Q: What does ML-r2SCAN+rVV10 give for Ge1 Pd1 S4 (Pmna)?
A: The magnetization M is 0.000 μB/atom.

Task: estimate the ML-r²SCAN result for C2 Ga1 Mn4 Si1 (P3m1).
Answer: largest local spin moment inside an integration sphere 2.31 μ_B